Surrogate-model predictions

1. β-Ga2O3, complex of As replacing a Ga atom and a vacancy on the Ga site: ML-estimated HSE06 (remark: shallow levels aren't counted) 0/-1 thermodynamic level (from VBM) 1.54 eV
2. zinc-blende GaP, potassium on the gallium site beside hafnium on the gallium site: surrogate HSE06 (remark: shallow levels aren't counted) transition level above valence band (+1/0) 0.37 eV
3. monoclinic ZrO2, vacancy of O next to interstitial K: ML-HSE06 (remark: shallow levels aren't counted) (+3/+2) level measured from the valence band maximum 3.56 eV
4. SiGe, ordered as zinc blende (the real alloy is random), nearest-neighbor pair of interstitial cobalt and a vacancy on the silicon site: ML-predicted HSE06 (remark: shallow levels aren't counted) thermodynamic -1/-2 level above the valence band 0.82 eV
5. 3C-SiC, manganese at an interstitial site complexed with vanadium on the silicon site: ML-predicted HSE06 (remark: shallow levels aren't counted) (3+/2+) CTL above the VBM 0.21 eV
6. HfO2 [Pca21], missing Hf atom beside I in place of one O atom: surrogate HSE06 (remark: shallow levels aren't counted) (-1/-3) level measured from the valence band maximum 2.53 eV
7. bixbyite Y2O3, nearest-neighbour pair of the Ni_Y substitutional defect and P occupying one Y site: estimated HSE06 (remark: shallow levels aren't counted) thermodynamic -2/-4 level above the valence band 5.08 eV
8. wurtzite GaN [P63mc], Si_Ga-O_i complex: ML-predicted HSE06 (remark: shallow levels aren't counted) transition level above valence band (+1/-1) 2.28 eV
9. zircon, ZrSiO4, Ca_Zr-Sc_Zr complex: estimated HSE06 (remark: shallow levels aren't counted) ε(-2/-3) − E_V 1.41 eV
10. CuAu-I ordered InGaAs2 [P-4m2], complex of substitutional Ge on the In sublattice and Sb at a Ga site, an ordered alloy: ML-HSE06 (remark: shallow levels aren't counted) +3/+1 ionization level above the VBM 0.57 eV
11. sapphire (Al2O3), Re_Al substitutional defect as a nearest neighbour of one As atom in place of a host Al atom: estimated HSE06 (remark: shallow levels aren't counted) position of the +2/+1 level above the VBM 3.33 eV
12. bixbyite In2O3 [Ia-3], nearest-neighbour configuration of an interstitial N atom and Na substituting for In: ML-predicted HSE06 (remark: shallow levels aren't counted) location of ε(+1/0) above the valence band edge 1.41 eV
13. fluorite CaF2, As_F substitution paired with a Cl_F substitution: estimated HSE06 (remark: shallow levels aren't counted) (+2/+1) level measured from the valence band maximum 3.53 eV
14. HfSiO4 [I41/amd], first-neighbour pair formed by Cl substituting for O and substitutional C on the O site: estimated HSE06 (remark: shallow levels aren't counted) +7/+5 thermodynamic level (from VBM) 1.36 eV
15. α-SnO [P4/nmm], Y at a site normally held by Sn immediately neighbouring Mo substituting for Sn: estimated HSE06 (remark: shallow levels aren't counted) transition level above valence band (+3/+2) 0.13 eV
16. beta-Si3N4, K on Si's site next to interstitial Mn: surrogate HSE06 (remark: shallow levels aren't counted) 0/-1 ionization level above the VBM 2.51 eV
17. wurtzite AlN, 1NN complex of the Zn-on-Al substitution with the C-on-N substitution: surrogate HSE06 (remark: shallow levels aren't counted) ε(-1/-2) referenced to the valence band edge 2.9 eV
18. sinoite (Si2N2O), H at an interstitial site immediately neighbouring S occupying one O site: surrogate HSE06 (remark: shallow levels aren't counted) ε(+1/-1) above the valence band maximum 3.79 eV
19. bulk hexagonal BN, Ga-on-B substitution next to one O atom in an interstitial position: surrogate HSE06 (remark: shallow levels aren't counted) 0/-2 charge-state transition energy above the VBM 3.01 eV
20. quartz (SiO2) [P3221], Ag occupying one Si site with the F_i defect as its nearest neighbour: estimated HSE06 (remark: shallow levels aren't counted) thermodynamic -3/-4 level above the valence band 5.04 eV
21. diamond cubic Si, N on the Si site next to an extra, interstitial Si atom: ML-estimated HSE06 (remark: shallow levels aren't counted) +1/-1 level relative to the VBM 0.66 eV
22. HfZrO4 [Pc], Al on Zr's site next to a vacancy of Zr, an ordered alloy: ML-predicted HSE06 (remark: shallow levels aren't counted) (0/-1) level measured from the valence band maximum 1.21 eV
23. rutile TiO2 [P42/mnm], Lu_Ti substitutional defect next to La at a site normally held by Ti: ML-HSE06 (remark: shallow levels aren't counted) ε(+1/0) − E_V 0.37 eV
24. rutile SnO2 [P42/mnm], Te at a site normally held by O immediately neighbouring the Ni interstitial: estimated HSE06 (remark: shallow levels aren't counted) transition level for +4/+2 relative to the VBM 0.58 eV
25. zinc-blende GaAs [F-43m], substitutional Cu on the Ga sublattice next to Mg substituting for Ga: surrogate HSE06 (remark: shallow levels aren't counted) transition level above valence band (-1/-2) 0.43 eV
26. rhombohedral LaAlO3, Si on O's site next to interstitial Be: ML-estimated HSE06 (remark: shallow levels aren't counted) +4/+2 level relative to the VBM 2.15 eV
27. wurtzite BeO [P63mc], F at a site normally held by O paired with Sc at a site normally held by Be at nearest-neighbour distance: estimated HSE06 (remark: shallow levels aren't counted) thermodynamic -2/-4 level above the valence band 9.37 eV
28. Cu2O [Pn-3m], Y substituting for Cu beside W on the Cu site: estimated HSE06 (remark: shallow levels aren't counted) (+1/0) level measured from the valence band maximum 1.66 eV
29. 2H-MoS2 [P63/mmc], nearest-neighbor pair of a Mo vacancy and Be at a Mo site: ML-HSE06 (remark: shallow levels aren't counted) transition level for -1/-2 relative to the VBM 0.73 eV
30. wurtzite ZnO, Hf on Zn's site next to interstitial Zn: ML-predicted HSE06 (remark: shallow levels aren't counted) ε(+4/+2) above the valence band maximum 2 eV
31. C [Fd-3m], Al occupying one C site next to the Zn-on-C substitution: ML-estimated HSE06 (remark: shallow levels aren't counted) -1/-2 thermodynamic level (from VBM) 4.88 eV
32. B1 MgO, complex of P on the O sublattice and an empty Mg lattice site at nearest-neighbour separation: surrogate HSE06 (remark: shallow levels aren't counted) position of the +5/+3 level above the VBM 0.56 eV